Task: estimate the ML-r²SCAN result for the Fe-Cu-Al compound FeCuAl (Imma, no. 74).
Answer: Debye temperature 482 K